Properties predicted by machine learning for real and hypothetical materials (not calculations)

We ran ML-DFT-HSE06 on melt-quenched amorphous Al0.17Ge0.34Te0.23S0.26 (remark: a learned potential made the glass) and found that its predicted band gap excluding tail states is 1.88 eV. When orthorhombic LaGaO3(001) deposited on tetragonal CuAlTe2(110) is calculated with ML-r²SCAN+rVV10 with HSE06 band edges, the valence band lineup (LaGaO3 measured from CuAlTe2) is -3.34 eV. When the (110) RbYbI3 surface (space group Pnma, no. 62) is calculated with ML-r²SCAN+rVV10, the ionization potential is 3.08 eV. When Rb2TaNbSe3S3 (space group P2_12_12_1, no. 19) is calculated with ML-DFT-HSE06, the electronic part of the relative permittivity (εel) is 4.95.